| Crystal | Space group | Theory | Remark | Result |
|---|---|---|---|---|
| AuSn₄(010) contact to BaS(100) | - | ML-r2SCAN+rVV10 with HSE06 band edges | this method failed a lab check | barrier height ΦBn 1.02 eV |
| tetragonal Zr₂PtZn | P4/mmm, tetragonal | ML-r²SCAN | - | plasma frequency ωp 4.49 eV |
| wurtzite BSb | - | ML-HSEsol | without LO-TO splitting | ω_max(Γ) 698 cm⁻¹ |
| stack with a mixed oxide of titanium (75%) and calcium (25%) between amorphous SiO₂ and amorphous HfO₂ | - | ML-r²SCAN | a learned potential made the glass; this method failed a lab check; the HfO2 is largely crystalline | gate threshold voltage shift -0.266 V |